- TlGaO2 (space group Ccc2): ML-r²SCAN largest ω_LO among the polar modes 769 cm-1
- LiIrRu2 (space group No. 71): ML-r²SCAN elastic tensor component C13 123 GPa
- Sc2MgAl (space group No. 123): ML-r²SCAN absorption cross section per unit volume of a small sphere in water from 400 to 700 nm 19 μm²/μm³
- CaCo3 (space group R-3m): ML-r²SCAN reflectivity at 633 nm 60 %
- amorphous Si78B17Ge5 oxide: ML-r²SCAN with HSE06's shift (remark: a learned potential made the glass; this method failed a lab check) index of refraction (n) for 633 nm light 1.46
- RbHf2Si2O10 (space group No. 4): ML-r²SCAN hole DOS mass m_dh 8 m_0
- Gd2IrSi (space group No. 160): ML-r²SCAN+rVV10 total magnetic moment per atom 2.27 μB/atom
- Mg2Al2Se3S2 (space group No. 164), at 300 K: ML-r²SCAN+rVV10 100 × τ_4ph⁻¹/τ_total⁻¹ for heat-carrying modes 8
- Nb4Mo10P7S14 (space group No. 150): ML-r²SCAN elastic modulus 97 GPa
- KCa4Tl2Ag2SnCl15 (space group No. 146): ML-r²SCAN+rVV10 hole DOS mass m_dh 10 m_0
- SrHf2Tl4Te7 (space group No. 37): ML-r²SCAN+rVV10 shifted to the HSE06 gap static refractive index n(0) 3.1
- a-(Sc2O3)0.414(La2O3)0.216(HfO2)0.276(Ta2O5)0.095: ML-r²SCAN with HSE06's shift (remark: a learned potential made the glass; this method failed a lab check) index of refraction (n) for 633 nm light 2.09
- Cs3Y6Ta3N8 (space group No. 65): ML-r²SCAN ħω_p (max) 2.9 eV
- Cs2HfTe3 (space group No. 63): ML-r²SCAN + SOC r2SCAN+SOC band gap 1.0 eV
- KYbO2 (space group No. 166): ML-r²SCAN estimated direct band gap deformation potential ∂E_g,dir/∂ln V -0.2 eV
- PS2 (space group No. 4): ML-r²SCAN+rVV10 and r²SCAN frequency ω of the strongest infrared-active mode 385 cm-1
- Ba2Ni2Ir (space group No. 71): ML-r²SCAN elastic tensor component C11 121 GPa
- YPt6Cu5 (space group Cmmm): ML-r²SCAN V/N 14 Å³/atom
- RbNa2Ag3P2 (space group No. 166): ML-r²SCAN + SOC r2SCAN+SOC band gap 0.7 eV
- Mg (0001) on a K-ended KMgF3 (001) substrate: ML-r²SCAN+rVV10 (remark: this method failed a lab check) contact angle 133 °
- BaLa2HgS5 (space group I4/mcm): ML-HSE06 birefringence Δn 0.05
- Ba6W2ON6 (space group No. 148): ML-r²SCAN + SOC r2SCAN+SOC band gap 1.0 eV
- Co2(PO4)Cl (space group No. 11): ML-HSE06 birefringence Δn 0.05
- Sr2TiO4 (space group I4/mmm): ML-r²SCAN E(VB) − E(VB−1) 0.08 eV
- Cr14H14CdF2N2O4 (space group No. 2): ML-r²SCAN+rVV10 amorphous limit of the lattice thermal conductivity 1.3 W/(m·K)
- CaPbO2 (space group No. 14): ML-r²SCAN r2SCAN gap without SOC 2.4 eV
- Na5Li2Zn3Te11Rh12 (space group No. 13): ML-r²SCAN+rVV10 (remark: probably metallic, and in good metals electrons carry most of the heat) amorphous limit of the lattice thermal conductivity 0.56 W/(m·K)
- cubic ZrRu (110) deposited on cubic Si (110), fit 2: ML-r²SCAN+rVV10 smallest cross-interface atomic separation 2.4 Å
- Mg3PaO5 (space group No. 51): ML-r²SCAN estimated E_g^dir 0.5 eV
- USc6O12 (space group R-3): ML-r²SCAN V/N 12 Å³/atom
- Im-3m Cr(100) on P21/m HfSe3(001): ML-r²SCAN+rVV10 dipole potential step across the interface -1.2 eV
- BaPdSn4 (space group No. 63): ML-r²SCAN reflectivity at 650 nm 69 %